Estimates for ideal, clean interfaces

MgPd(110) covered by V₆C₅(0001) by ML-predicted r2SCAN+rVV10 → work of separation 3.08 J/m²
Pm-3m Sc3InN(111) on 6H SiC(0001)B by ML-predicted r2SCAN+rVV10 (remark: this method failed a lab check: work of separation) → work of separation 4.56 J/m²
Ba₃P₂O₈(0001) covered by Ba₃V₂O₈(0001) by ML-predicted r2SCAN+rVV10 → work of separation 1.28 J/m²
P4/mbm Hf3Si2(111) on Cmcm ScGe(001) by ML-predicted r2SCAN+rVV10 → work of separation 2.83 J/m²
tetragonal ZrO₂(100) covered by ZnSnF₆(01-12) by ML-predicted r2SCAN+rVV10 → work of separation 0.8 J/m²
BeS(110) covered by Pd₃Sn(110) by ML-predicted r2SCAN+rVV10 (remark: this method failed a lab check: work of separation) → work of separation 1.3 J/m²
AuZn(111) covered by Bi₄Se₃(0001) by ML-predicted r2SCAN+rVV10 → work of separation 0.98 J/m²
V₃Sb(100) covered by LiTl(110) by ML-predicted r2SCAN+rVV10 → work of separation 2.01 J/m²
Mo₂C(111) covered by Nb₃B₂(100) by ML-predicted r2SCAN+rVV10 → work of separation 4.97 J/m²
cubic CuI(111)A covered by Ti₅Al₂C₃(0001) by ML-predicted r2SCAN+rVV10 (remark: this method failed a lab check: work of separation) → work of separation 1.58 J/m²
Fm-3m Fe3Al(100) on P4/nmm PbBrF(001) by ML-predicted r2SCAN+rVV10 (remark: this method failed a lab check: work of separation) → work of separation 0.83 J/m²
Ce₂N₂Se(01-11) covered by NbIr(110) by ML-predicted r2SCAN+rVV10 (remark: this method failed a lab check: work of separation) → work of separation 2.74 J/m²
P4/mbm Nb3B2(111) on P63/mmc Os(0001) by ML-predicted r2SCAN+rVV10 → work of separation 5.52 J/m²
Fm-3m Rh2P(110) on P4/nmm PaAs2(001) by ML-predicted r2SCAN+rVV10 → work of separation 2.16 J/m²
TaNi₂(112) covered by Ag(100) by ML-predicted r2SCAN+rVV10 → work of separation 2.65 J/m²
GaAs(100) covered by LaSF(101) by ML-predicted r2SCAN+rVV10 → work of separation 0.95 J/m²
PtSi(100) covered by Ag(111) by ML-predicted r2SCAN+rVV10 → work of separation 2.24 J/m²
DyH₂(111) covered by PtTe(0001) by ML-predicted r2SCAN+rVV10 → work of separation 1.33 J/m²
Th₂N₂Te(101) covered by Ru(0001) by ML-predicted r2SCAN+rVV10 (remark: this method failed a lab check: work of separation) → work of separation 1.47 J/m²
CrB(111) covered by Co₂MnSn(100) by ML-predicted r2SCAN+rVV10 → work of separation 4.61 J/m²
I4/mcm CuAl2(101) on Pnma NdRhO3(001) by ML-predicted r2SCAN+rVV10 (remark: this method failed a lab check: work of separation) → work of separation 3.29 J/m²
Pnma PtSi(011) on Cmc21 Ge2ON2(100) by ML-predicted r2SCAN+rVV10 (remark: this method failed a lab check: work of separation) → work of separation 2.6 J/m²
TaN(11-20) [P-6m2] covered by Ru₅Si₃(100) by ML-predicted r2SCAN+rVV10 → work of separation 4.17 J/m²
ThS₂(100) covered by BaNb₇O₉(001) by ML-predicted r2SCAN+rVV10 (remark: this method failed a lab check: work of separation) → work of separation 1.05 J/m²
SmSI(0001) covered by CuAu₃(100) by ML-predicted r2SCAN+rVV10 (remark: this method failed a lab check: work of separation) → work of separation 0.49 J/m²
P63/mmc Ti3SiC2(0001) on Fm-3m ZrB12(100) by ML-predicted r2SCAN+rVV10 → work of separation 5 J/m²
LaCrO₃(001) covered by Ru₂Si(010) by ML-predicted r2SCAN+rVV10 (remark: this method failed a lab check: work of separation) → work of separation 2.21 J/m²
RuAl₂(111) covered by SrSn(001) by ML-predicted r2SCAN+rVV10 (remark: this method failed a lab check: work of separation) → work of separation 1.55 J/m²
Fe(110) covered by Ti₃Ge(101) by ML-predicted r2SCAN+rVV10 → work of separation 4.07 J/m²
CuInS₂(101) covered by NbSe₃(10-1) by ML-predicted r2SCAN+rVV10 (remark: this method failed a lab check: work of separation) → work of separation 0.33 J/m²
KCuO₂(010) covered by ScRh₃(100) by ML-predicted r2SCAN+rVV10 (remark: this method failed a lab check: work of separation) → work of separation 0.42 J/m²
Si₂N₂O(110) covered by GaF₃(01-12) by ML-predicted r2SCAN+rVV10 → work of separation 1.9 J/m²